Machine-learning estimates, not calculations

According to ML-estimated r2SCAN+rVV10, a film of orthorhombic Hf3AlN(001) on hexagonal BaNiO3(10-10) (remark: this method failed a lab check: work of separation) has a work of separation of 3.79 J m⁻².
At the ML-estimated r2SCAN+rVV10 level, a film of rhombohedral Bi(0001) on bcc Cr(100) shows a work of separation of 1.49 J m⁻².
According to ML-estimated r2SCAN+rVV10, a film of cubic ScSb(100) on AlB2-type YSi2(10-10) has a work of separation of 1.06 J m⁻².
According to ML-estimated r2SCAN+rVV10, a film of fcc Rh(111) on orthorhombic Ca3SiO(001) (remark: this method failed a lab check: work of separation) has a work of separation of 2.14 J m⁻².
According to ML-estimated r2SCAN+rVV10, a film of hexagonal Cd(10-11) on cubic RuAl(110) has a work of separation of 2.61 J m⁻².
According to ML-estimated r2SCAN+rVV10, Immm Ti3B4(001) on P42/mnm IrO2(110) has a work of separation of 5.41 J m⁻².
At the ML-estimated r2SCAN+rVV10 level, a film of NaTl-type LiGa(111) on tetragonal CoGa3(111) shows a work of separation of 1.54 J m⁻².
At the ML-estimated r2SCAN+rVV10 level, Sn(100) deposited on BaSO4(100) (remark: this method failed a lab check: a work of adhesion's change between two substrates) shows a work of separation of 0.37 J m⁻².
According to ML-estimated r2SCAN+rVV10, F-43m InP(110) on I-42d CdSnP2(101) has a work of separation of 1.06 J m⁻².
At the ML-estimated r2SCAN+rVV10 level, a film of cubic MgAg(110) on rock-salt NdS(100) shows a work of separation of 1 J m⁻².
At the ML-estimated r2SCAN+rVV10 level, P6/mmm YSi2(10-11) on I-42m Ag2BaGeS4(100) (remark: this method failed a lab check: work of separation) shows a work of separation of 0.83 J m⁻².
At the ML-estimated r2SCAN+rVV10 level, a film of hexagonal Nb3Se4(10-10) on tetragonal NbP(101) shows a work of separation of 1.62 J m⁻².
At the ML-estimated r2SCAN+rVV10 level, a film of fcc Al(110) on hexagonal PdTe(10-11) shows a work of separation of 2.31 J m⁻².
According to ML-estimated r2SCAN+rVV10, a film of tetragonal Ca4As2O(101) on hexagonal LaBr3(10-10) has a work of separation of 0.62 J m⁻².
According to ML-estimated r2SCAN+rVV10, a film of cubic YSe(100) on α-NdB3O6(10-1) (remark: this method failed a lab check: work of separation) has a work of separation of 0.78 J m⁻².
At the ML-estimated r2SCAN+rVV10 level, a film of orthorhombic ZrPtGe(001) on tetragonal W2B(001) shows a work of separation of 4.38 J m⁻².